Estimated by a model fitted to DFT

Formula, Symmetry, System, Functional, Remark, Result
hexagonal La2O3, P-3m1, chromium–manganese defect pair (Cr_{i}–Mn_{i}), ML-estimated HSE, -, binding energy (positive if they attract) (between neutral defects) 0.77 eV
cubic In2O3, -, copper–vacancy defect pair (Cu_{In}–V_{In}), ML-HSE, shallow levels aren't counted, transition level above valence band (0/-1) 1.51 eV
alpha-quartz GeO2, P3121, Si on O's site next to Ti on Ge's site, ML-estimated HSE, shallow levels aren't counted, transition level above valence band (+4/+2) 1.55 eV
zinc-blende AlAs, F-43m, Fe on Al's site next to interstitial Be, ML-estimated HSE, -, binding energy (positive if they attract) (Fe_Al(-1) + Be_i(0) → Fe_Al–Be_i(-1)) 0.47 eV
3C-SiC, F-43m, "migration of the rhenium interstitial, q=0", ML-estimated HSE, -, migration barrier 1.99 eV
α-Al2O3, R-3c, La on Al's site next to interstitial Cu, estimated HSE, shallow levels aren't counted, transition level above valence band (+1/-1) 7.01 eV
β-Si3N4, -, calcium–hafnium defect pair (Ca_{Si}–Hf_{Si}), ML-predicted HSE, -, binding energy (positive if they attract) (Ca_Si(-2) + Hf_Si(0) → Ca_Si–Hf_Si(-2)) 0.14 eV
2H-MoS2, -, indium–tungsten defect pair (In_{Mo}–W_{Mo}), ML-predicted HSE, shallow levels aren't counted, transition level above valence band (-1/-2) 0.46 eV
zincblende CdTe, F-43m, "migration of the phosphorus interstitial, q=+3", ML-predicted r²SCAN, -, migration barrier 0.98 eV
alpha-GaN, -, tungsten–lithium defect pair (W_{Ga}–Li_{i}), estimated HSE, shallow levels aren't counted, transition level below conduction band (+4/+3) 2.45 eV
tungstenite (WS2), P6_3/mmc, lithium–molybdenum defect pair (Li_{W}–Mo_{W}), ML-predicted HSE, -, binding energy (positive if they attract) (Fermi level at the conduction band's bottom) -0.13 eV
rhombohedral LaAlO3, R-3c, Ba on La's site next to Nb on Al's site, estimated HSE, -, binding energy (positive if they attract) (Fermi level at the valence band's top) -0.06 eV
2H-WSe2, P6_3/mmc, rhenium–beryllium defect pair (Re_{W}–Be_{i}), ML-predicted HSE, shallow levels aren't counted, transition level above valence band (+1/0) 1.37 eV
tetragonal rutile SnO2, -, copper–niobium defect pair (Cu_{Sn}–Nb_{Sn}), estimated HSE, shallow levels aren't counted, transition level below conduction band (+1/0) 2.38 eV
diamond cubic Si, Fd-3m, silver–palladium defect pair (Ag_{Si}–Pd_{Si}), ML-HSE, shallow levels aren't counted, transition level above valence band (+1/0) 0.32 eV
zincblende GaSb, F-43m, "migration of the Hf_{Ga}–V_{Ga} pair, q=-1", estimated r²SCAN, -, migration barrier 1.85 eV